Surrogate-model predictions

- LaGa2(10-11)/PtAl(110) interface: ML-predicted r2SCAN+rVV10 ideal work of separation 2.6 J m-2
- Fd-3m ZnGa2O4(100) on I-42d MgGeAs2(001): ML-predicted r2SCAN+rVV10 ideal work of separation 2.3 J m-2